Learned estimates of DFT results for possibly hypothetical materials (not calculations).

Bi_Te in Tl₂BiScTe₄ (P2/m) (under the most favorable growth conditions for the defect) was studied in ML-r²SCAN with HSE06 band edges (remark: further charges may be stable), where its formation energy with the Fermi level at midgap equals 0.25 eV.
Within ML-r²SCAN+rVV10 with HSE06 band edges, In (101)/β-YF3-type YF₃ (001) is found to have an n-type Schottky barrier of 3.93 eV.
Within ML-r2SCAN meta-GGA, the a-HfO₂/crystalline Nb₃MoN₄ interface, with 7 interfacial O atoms per nm² (remark: a learned potential made the glass) is found to have an ideal work of separation with unrelaxed surfaces of 4.05 J m⁻².
Within ML-r2SCAN meta-GGA, amorphous Co–Mo–Ta–La (74 at.% Co, 14 at.% Mo, 7 at.% Ta and 5 at.% La) (remark: a learned potential made the glass; the modulus is about 15% above a fully relaxed glass's) is found to have a modulus of elasticity of 136 GPa.